Estimated by a model fitted to DFT

Task: estimate the ML-HSE06 result for an antimony–carbon defect pair (Sb<sub>Si</sub>–C<sub>Si</sub>) in 4H-SiC.
Answer: association energy for Fermi level at the conduction band minimum (positive if bound) 0.21 eV

Q: What does ML-predicted HSE06 give for a strontium–hafnium defect pair (Sr<sub>Si</sub>–Hf<sub>Si</sub>) in alpha-quartz SiO<sub>2</sub>?
A: The association energy for neutral pair from neutral constituents (positive if bound) is 1.16 eV.

Task: estimate the surrogate HSE06 result for a fluorine–zirconium defect pair (F<sub>i</sub>–Zr<sub>Al</sub>) in corundum (Al<sub>2</sub>O<sub>3</sub>).
Answer: association energy for (Zr<sub>Al</sub>–F<sub>i</sub>)<sup>+2</sup> from Zr<sub>Al</sub><sup>+1</sup> + F<sub>i</sub><sup>+1</sup> (positive if bound) 0.04 eV

Q: What does ML-HSE06 give for an iron–gallium defect pair (Fe<sub>i</sub>–Ga<sub>As</sub>) in ZB GaAs?
A: The association energy for (Ga<sub>As</sub>–Fe<sub>i</sub>)<sup>+1</sup> from Ga<sub>As</sub><sup>0</sup> + Fe<sub>i</sub><sup>+1</sup> (positive if bound) is 0.72 eV.